ML-r2SCAN predicts that Ca2AuGa4Ni3 (P-4m2) has a heat of formation of -0.46 eV atom⁻¹.